Machine-learning estimates (not first-principles results).

We ran ML-r²SCAN on trigonal Cu2RhY3 (space group P-3m1) and found that its free-carrier plasma frequency is 4.66 eV.

We ran ML-r²SCAN on trigonal Sr2Sb4InSn (space group P-3m1) and found that its free-carrier plasma frequency is 2.88 eV.